Machine-learning estimates, not calculations

Formula; Theory; Remark; Work of separation [J/m²]
F-43m InP(100) on a Fd-3m CoCr2O4(100) substrate; surrogate r2SCAN+rVV10; -; 2.3
P4132 Ta3Al2C(110) on a P6/mmm YSi2(11-20) substrate; surrogate r2SCAN+rVV10; -; 2.9
P-62m Pd2Si(10-10) on a P6/mmm ScB2(0001) substrate; surrogate r2SCAN+rVV10; -; 3.8
F-43m NbRuSb(110) on Fd-3m MgSc2S4(110); surrogate r2SCAN+rVV10; -; 1.5
P4/nmm HfSiS(001) on a Pca21 HfO2(110) substrate; surrogate r2SCAN+rVV10; this method failed a lab check: work of separation; 0.5
Cmcm CaAg(001) on a Fd-3m Si(111) substrate; surrogate r2SCAN+rVV10; this method failed a lab check: work of separation; 2.4
Fm-3m Ir(100) on a Cm AlGa3N4(010) [wurtzite (11-20)] substrate; surrogate r2SCAN+rVV10; this method failed a lab check: work of separation; 2.8
Fm-3m Cu(100) on a Pm-3m LaSn3(100) substrate; surrogate r2SCAN+rVV10; -; 2.2
P3121 GeO2(10-11) on an I4/mmm Ba4As2O(001) substrate; surrogate r2SCAN+rVV10; -; 1.5
P63/mmc Cr2AlC(10-10) on a P4/mmm BaNb4O6(001) substrate; surrogate r2SCAN+rVV10; -; 1.3
I41/amd Mo2N(001) on Pm-3m Fe4N(100); surrogate r2SCAN+rVV10; -; 4.2
Pm-3n Nb3Ge(100) on a P-4m2 AlInP2(100) [zincblende (110)] substrate; surrogate r2SCAN+rVV10; this method failed a lab check: work of separation; 2.5
P42/mnm MoO2(100) on Fm-3m Co2MnAl(100); surrogate r2SCAN+rVV10; -; 2.8
P63/mmc Dy(10-11) on an Im-3m Na(110) substrate; surrogate r2SCAN+rVV10; -; 1
P63/mmc Ti2AlC(0001) on P-6m2 MoP(10-10); surrogate r2SCAN+rVV10; -; 4.7
Pm-3m YMg(100) on a P-43m Cu3TaSe4(100) substrate; surrogate r2SCAN+rVV10; this method failed a lab check: work of separation; 2.1
I4/mmm Mn2Au(110) on a P6222 TaGe2(10-11) substrate; surrogate r2SCAN+rVV10; -; 2.4
P4/nmm TaMoN(001) on a P6/mmm YGa2(10-11) substrate; surrogate r2SCAN+rVV10; -; 1.4
Fm-3m LaMg3(100) on a Fm-3m Rh(110) substrate; surrogate r2SCAN+rVV10; -; 4.2
P42/n Nb3Si(110) on a Fd-3m Y2Ti2O7(110) substrate; surrogate r2SCAN+rVV10; this method failed a lab check: work of separation; 1.8
I4/mmm MoSi2(101) on R-3m PtCoO2(01-12); surrogate r2SCAN+rVV10; -; 2.8
P-3m1 SrMg2As2(10-11) on a Pnma GeS(100) substrate; surrogate r2SCAN+rVV10; -; 0.5
P42/mnm TaO2(100) on Pm-3m Pd3Sn(110); surrogate r2SCAN+rVV10; -; 1.5
P63/mmc SrAgP(10-10) on a P-4m2 InGaAs2(100) [zincblende (110)] substrate; surrogate r2SCAN+rVV10; -; 0.7
Pm-3m LaB6(111) on a Cmcm CsCuO(010) substrate; surrogate r2SCAN+rVV10; this method failed a lab check: work of separation; 1
Fm-3m ZrN(100) on an Im-3m Fe(110) substrate; surrogate r2SCAN+rVV10; -; 2.6
R-3m Bi2Te3(0001) on a P-3m1 Nd2O3(0001) substrate; surrogate r2SCAN+rVV10; -; 0.3
niobium monoxide-structured NbO(110)/Ga(010) interface; surrogate r2SCAN+rVV10; this method has passed no lab check, and failed one on pairs that react; 2.5
Cmcm YGe(010) on a Fm-3m K2Se(110) substrate; surrogate r2SCAN+rVV10; this method failed a lab check: work of separation; 0.6
P4/mmm TiAlN2(001) [rock salt (100)] on a Fm-3m GeTe(110) substrate; surrogate r2SCAN+rVV10; this method failed a lab check: work of separation; 1.4
Fm-3m HoN(100) on a F-43m DyNiSb(110) substrate; surrogate r2SCAN+rVV10; -; 1.2
Pm-3m ScPt(110) on a Pnma Sb2S3(100) substrate; surrogate r2SCAN+rVV10; this method failed a lab check: work of separation; 1.9